Approximate values from a learned model for real and hypothetical materials

formula & symmetry & theory & direct absorption onset at α = 10 μm⁻¹ [eV] \\
\hline
K3Sc3SnSe8 & Pmn21 & ML-r2SCAN+rVV10 shifted to the HSE06 gap & 2.64 \\
SiV4Te4S4 & F-43m, No. 216 & ML-r2SCAN shifted to the HSE06 gap & 1.35 \\
Hg3Rb2Cl8 & R-3m, No. 166 & ML-r2SCAN+rVV10 shifted to the HSE06 gap & 4.95 \\
Ag2GeTe3 & Cc, No. 9 & ML-r2SCAN+rVV10 shifted to the HSE06 gap & 1.19 \\
Ce2Bi2O7 & Fd-3m, No. 227 & ML-r2SCAN shifted to the HSE06 gap & 3.40 \\
HfSrLi2H8 & I-4, No. 82 & ML-r2SCAN shifted to the HSE06 gap & 4.30 \\
TiRhF6 & P-1, No. 2 & ML-r2SCAN+U shifted to the HSE06 gap & 3.14 \\
Ca2SiSb2O9 & P-1, No. 2 & ML-r2SCAN shifted to the HSE06 gap & 5.83 \\
YMnSnSe3 & Cmcm & ML-r2SCAN shifted to the HSE06 gap & 1.99 \\
MoSi2O7 & Cm, No. 8 & ML-r2SCAN+U shifted to the HSE06 gap & 5.08 \\
Cs8PSe2Br7 & F23, No. 196 & ML-r2SCAN+rVV10 shifted to the HSE06 gap & 3.93 \\
SrBi2O4 & Iba2 & ML-r2SCAN+rVV10 shifted to the HSE06 gap & 3.77 \\